Estimated by a model fitted to DFT

[estimated r2SCAN] 3C-SiC, Ti substituting Si and migrating via a Si vacancy [-2]: migration energy = 3.89 eV
[surrogate HSE06] α-Al2O3, C replacing an Al atom beside Be substituting for Al (remark: shallow levels aren't counted): location of ε(0/-1) above the valence band edge = 5.25 eV
[estimated HSE06] o-HfO2 in Pca21, La on Hf's site next to Lu on Hf's site: fixed-charge binding energy (q = 0) = 0.71 eV
[ML-predicted HSE06] baddeleyite (ZrO2), sulfur on the oxygen site paired with a Li_i interstitial (remark: shallow levels aren't counted): +1/0 ionization level above the VBM = 4.94 eV